A fitted model's guesses for materials that may not exist (not simulated directly):

When amorphous Sn50Zr36As14 oxide is calculated with ML-r2SCAN+rVV10 (remark: a learned potential made the glass), the mass per unit volume is 5.82 g/cm³.